Surrogate-model predictions for possibly hypothetical materials (not simulated directly):

Task: estimate the ML-r²SCAN result for trigonal ordered LiBeSe₀.₅S₁.₅ in P3m1 (T = 300 K).
Answer: lattice thermal conductivity 7.6 W/(m K)